These calculated values have been blurred a little, so none is exact

{"formula": "ZnO", "sg": "P63mc", "case": "Mo migration by the interstitial mechanism, wurtzite, charge +4, unpaired electrons: 2", "xc": "approximate HSE06 hybrid DFT", "remark": "In r2SCAN a form with the displaced host atom further from the guest, or the host further rearranged, lies up to 0.8 eV below the lowest compact form", "E_mig within the (0 0 1) plane [eV]": 1.06}
{"formula": "rutile germanium oxide", "sg": "No. 136", "case": "La diffusing interstitially, triply positive", "xc": "approximate r2SCAN meta-GGA", "remark": "r2SCAN's barrier changed by -0.31 eV from the smaller supercell to the larger, so it may not be converged in the cell's size; In r2SCAN a form with the displaced host atom further from the guest, or the host further rearranged, lies up to 0.1 eV below the lowest compact form", "3D migration barrier [eV]": 1.67}
{"formula": "zinc-blende gallium monophosphide", "sg": "No. 216", "case": "Zn–vacancy pair moving on the Ga sublattice, net charge -4", "xc": "approximate HSE06 hybrid DFT", "remark": "The guest and the vacancy have formal charges of one sign, so they may repel, and be kept together only by the definition", "3D migration barrier [eV]": 2.33}
{"formula": "ordered zinc-blende GeSi", "sg": "No. 216", "case": "Ta diffusing interstitially, net charge 0, unpaired electrons: 1", "xc": "approximate HSE06 hybrid DFT", "remark": "If the spin changes on the way, to 3 unpaired electrons, the barrier in r2SCAN could be as low as 2.05 eV; If the spin changes on the way, to 3 unpaired electrons, the barrier in HSE06 could be as low as 2.01 eV", "3D migration barrier [eV]": 2.11}
{"formula": "AlAs", "sg": "F-43m", "case": "Te migration by the vacancy mechanism, zinc-blende, on As's site, paired with a vacancy of As, charge 0", "xc": "approximate HSE06 hybrid DFT", "3D migration barrier [eV]": 2.48}
{"formula": "θ-aluminium oxide", "sg": "No. 12", "case": "In diffusing interstitially, triply positive", "xc": "approximate r2SCAN meta-GGA", "remark": "The r2SCAN search in the smaller supercell gave a path whose top lies 0.5 eV above this path's highest saddle in that same cell; In r2SCAN a form with the displaced host atom further from the guest, or the host further rearranged, lies up to 0.5 eV below the lowest compact form; The r2SCAN search in 100 sites also met a path whose top is at only about 0.8 eV", "migration barrier along [0 1 0] [eV]": 1.07}
{"formula": "hcp titanium", "sg": "No. 194", "case": "Pd–vacancy pair moving on the Ti sublattice", "xc": "approximate r2SCAN meta-GGA", "E_mig within the (0 0 1) plane [eV]": 0.63}
{"formula": "ZnS", "sg": "F-43m", "case": "vanadium migration by the interstitial mechanism, zinc-blende, charge +2, unpaired electrons: 3", "xc": "approximate HSE06 hybrid DFT", "remark": "By the program's test, r2SCAN's top is a crossing of two electronic states, and not a smooth saddle", "3D migration barrier [eV]": 1.84}
{"formula": "rock-salt magnesium monoxide", "sg": "No. 225", "case": "Ti diffusing interstitially, net charge +4", "xc": "approximate r2SCAN meta-GGA", "remark": "In r2SCAN another form that isn't compact lies up to 0.3 eV below the one that the barrier counts from", "3D migration barrier [eV]": 1.91}
{"formula": "LaAlO3", "sg": "R-3c", "case": "Br migration by the interstitial mechanism, rhombohedral, charge +1", "xc": "approximate r2SCAN meta-GGA", "3D migration barrier [eV]": 1.56}
{"formula": "La2O3", "sg": "P-3m1", "case": "Zn migration by the interstitial mechanism, hexagonal, charge 0", "xc": "approximate r2SCAN meta-GGA", "E_mig within the (0 0 1) plane [eV]": 0.61}
{"formula": "BN", "sg": "P63/mmc", "case": "Pd migration by the interstitial mechanism, hexagonal, charge 0", "xc": "approximate r2SCAN meta-GGA", "E_mig within the (0 0 1) plane [eV]": 0.57}